| Crystal | Symmetry | Theory | Formation energy from the elements [eV per atom] |
|---|---|---|---|
| K9ScO4 | I4/mcm | ML-r²SCAN+rVV10 | -1.42 |
| AgCdIn2(PO4)3 | C2/c | ML-r²SCAN+rVV10 | -2.12 |